Machine-learning estimates, not calculations

At the ML-predicted r²SCAN+rVV10 level, hexagonal FeSn (10-10) covered by hexagonal Sr (10-11) shows a work of separation of 1.7 J/m^2.
According to ML-predicted r²SCAN+rVV10, SiO2 (110) [I-42d] covered by fcc Ag (111) (remark: this method failed a lab check: work of separation) has a work of separation of 0.8 J/m^2.
According to ML-predicted r²SCAN+rVV10, monoclinic SrBi2O4 (100) covered by cubic CaTe (100) has a work of separation of 0.3 J/m^2.
At the ML-predicted r²SCAN+rVV10 level, orthorhombic IrGe (101) covered by orthorhombic PdSi (101) shows a work of separation of 3.6 J/m^2.
According to ML-predicted r²SCAN+rVV10, P21/c MoO2(010) on P-6m2 MoP(0001) has a work of separation of 3.6 J/m^2.
According to ML-predicted r²SCAN+rVV10, hexagonal MnTe (0001) covered by bcc Mo (100) (remark: this method failed a lab check: work of separation) has a work of separation of 2.1 J/m^2.
According to ML-predicted r²SCAN+rVV10, tetragonal BaS3 (100) covered by hexagonal Zr5Al3C (0001) (remark: this method failed a lab check: work of separation) has a work of separation of 3.5 J/m^2.
According to ML-predicted r²SCAN+rVV10, the Ce (111)–V-terminated aluminium diboride-structured VB2 (0001) interface (remark: this method has passed no lab check, and failed one on pairs that react) has a work of separation of 3.3 J/m^2.
At the ML-predicted r²SCAN+rVV10 level, Im-3m Mo(100) on P21/m V2O5(001) (remark: this method failed a lab check: work of separation) shows a work of separation of 2.9 J/m^2.
At the ML-predicted r²SCAN+rVV10 level, tetragonal SnO2 (100) covered by bcc Ta (111) (remark: this method failed a lab check: work of separation) shows a work of separation of 4.2 J/m^2.
At the ML-predicted r²SCAN+rVV10 level, orthorhombic La3TaO7 (001) covered by rhombohedral RbLaO2 (10-14) shows a work of separation of 1.3 J/m^2.
At the ML-predicted r²SCAN+rVV10 level, tetragonal TaP (001) covered by tetragonal CuAl2 (101) shows a work of separation of 3.9 J/m^2.
At the ML-predicted r²SCAN+rVV10 level, tetragonal Ti5Si4 (101) covered by cubic MgAu (110) shows a work of separation of 2.3 J/m^2.
At the ML-predicted r²SCAN+rVV10 level, orthorhombic BaB2Se6 (001) covered by antifluorite Rh2P (111) (remark: this method failed a lab check: work of separation) shows a work of separation of 0.9 J/m^2.
At the ML-predicted r²SCAN+rVV10 level, tetragonal CoSn2 (110) covered by fcc Rh (100) shows a work of separation of 3.6 J/m^2.
According to ML-predicted r²SCAN+rVV10, K(110) on HfGeO4(112) (scheelite structure) (remark: this method failed a lab check: a work of adhesion's change between two substrates) has a work of separation of 1.4 J/m^2.